Machine-learning estimates for materials that may not exist.

Ti6AgSn in P-6m2 by ML-DFT (r2SCAN) => least unscreened plasma energy over polarisations 1.52 eV
Li3Mg6Al4Zn3Pd in C2/m, monoclinic by ML-DFT (r2SCAN) => least unscreened plasma energy over polarisations 4.69 eV
MgPd2Sn9 in I41/amd, tetragonal by ML-DFT (r2SCAN) => least unscreened plasma energy over polarisations 3.78 eV
BaZr11 in I41/amd, tetragonal by ML-DFT (r2SCAN) => least unscreened plasma energy over polarisations 2.09 eV
Eu2O2(CN2) in P-3m1, trigonal by ML-DFT (r2SCAN) => least unscreened plasma energy over polarisations 0.24 eV
Ir6YAl5 in Immm, orthorhombic by ML-DFT (r2SCAN) => least unscreened plasma energy over polarisations 3.21 eV
VNi2Ir4S11 in Pmma, orthorhombic by ML-DFT (r2SCAN) => least unscreened plasma energy over polarisations 0.77 eV
MgCdTl in P63/mmc, hexagonal by ML-DFT (r2SCAN) => least unscreened plasma energy over polarisations 6.65 eV
Sr3ZnGe2 in Fmm2 by ML-DFT (r2SCAN) => least unscreened plasma energy over polarisations 0.81 eV
Mg4Pd5Cu in P4/mmm by ML-DFT (r2SCAN) => least unscreened plasma energy over polarisations 5.59 eV
Zn9Cr9In4Au2 in P-1, triclinic by ML-DFT (r2SCAN) => least unscreened plasma energy over polarisations 2.02 eV
CaZr4Zn8 in P4/mmm, tetragonal by ML-DFT (r2SCAN) => least unscreened plasma energy over polarisations 1.63 eV
Rh3GaIn4 in R-3m, rhombohedral by ML-DFT (r2SCAN) => least unscreened plasma energy over polarisations 3.96 eV
B8IrPt2 in C2/m, monoclinic by ML-DFT (r2SCAN) => least unscreened plasma energy over polarisations 3.05 eV
Sc2Fe3Co in P63/mmc by ML-DFT (r2SCAN) => least unscreened plasma energy over polarisations 2.86 eV
YIrSb in Pmm2 by ML-DFT (r2SCAN) => least unscreened plasma energy over polarisations 2.70 eV
BaMg2ScNi3As4 in P63/mmc by ML-DFT (r2SCAN) => least unscreened plasma energy over polarisations 1.32 eV
VMnRuRh in F-43m by ML-DFT (r2SCAN) => least unscreened plasma energy over polarisations 2.47 eV
PdAgAs2 in P-3m1, trigonal by ML-DFT (r2SCAN) => least unscreened plasma energy over polarisations 4.96 eV
Al3CoPt2Zn3 in P-62m, hexagonal by ML-DFT (r2SCAN) => least unscreened plasma energy over polarisations 3.97 eV
Al6CuRe2IrPt2 in I4/mmm, tetragonal by ML-DFT (r2SCAN) => least unscreened plasma energy over polarisations 3.22 eV
La3Rh8Bi in R3m, rhombohedral by ML-DFT (r2SCAN) => least unscreened plasma energy over polarisations 2.58 eV
CaNiCu in P-6m2 by ML-DFT (r2SCAN) => least unscreened plasma energy over polarisations 4.03 eV
Hf2NiZn in P4/mmm by ML-DFT (r2SCAN) => least unscreened plasma energy over polarisations 3.09 eV